Estimated by a model fitted to DFT

hafnium (10-10) grown on SrMg<sub>2</sub>As<sub>2</sub> (10-11); ML-r²SCAN+rVV10 (remark: this method failed a lab check: work of separation); ideal work of separation (W<sub>sep</sub>): 1.62 J/m²